Surrogate-model predictions

| formula | symmetry | case | theory | result |
|---|---|---|---|---|
| monoclinic HfO2 | P21/c | one Na atom in an interstitial position next to F at a site normally held by O | ML-predicted HSE06 | association energy for F_O(+1) + Na_i(+1) → F_O–Na_i(+2) -0.17 eV |
| silicon | - | nearest-neighbor pair of a Li atom at an interstitial site and a Lu_Si substitution | estimated HSE06 | energy lowering upon pairing, Lu_Si(0) + Li_i(+1) → Lu_Si–Li_i(+1) 0.42 eV |
| 4H-SiC | - | As on C's site next to Lu on C's site | surrogate HSE06 | binding energy (Fermi level at mid-gap) 0.24 eV |